Output of a DFT surrogate for known or invented materials (not first-principles results)

Q: What does ML-DFT (r2SCAN) give for a MoBO3(11-24) slab in P6322?
A: The ionization potential is 4.87 eV.

Q: What does ML-DFT (r2SCAN) give for the (010) surface of GaCrTa2O8 in Cmm2?
A: The ionization potential is 6.61 eV.

Q: What does ML-r2SCAN+rVV10 give for the (102) surface of Mg$_3$Hg$_2$Se$_5$ in I$\bar{4}$m2?
A: The ionization potential is 5.98 eV.

Q: What does ML-DFT (r2SCAN) give for the (10$\bar{1}$1) surface of CsK$_3$B$_4$O$_8$ in P$\bar{3}$m1?
A: The ionization potential is 3.99 eV.